orthorhombic BiGaO3 (Pnma, no. 62); ML-DFT (r2SCAN); effective mass of electrons: 0.57 m_e